Estimates, from a fitted model

compound | ML-estimated band gap [eV]
Lu0.92Eu0.08PO4 | 8.4
Ga0.917In0.083As0.1Sb0.9 | 0.63
SnSe0.99I0.01 (Pnma) | 0.9
Fe0.17P0.2Zr0.8Se2 | 0.80
Sn0.78Ge0.22Se | 0.9
Li2Cd3Te0.08Se3.92O12 | 4.7
La1.9Ca1.1Te4 (I-43d) | 1.3
Eu2CoGe2Se0.01S5.99O | 2.0
Rb2VCl3O11 | 3.5
AlS2Br4N | 2.9
Ba2GdAlTe5 | 1.5
Cs6Ho21O34Cl | 5.3
ScCu2.85Tl0.15Se3 | 0.72
monoclinic Zr0.35Ti0.65S3 (P2_1/m, No. 11) | 1.3
K2Al3AuS6 | 2.9
Cr1.4Ga0.6O3 | 3.3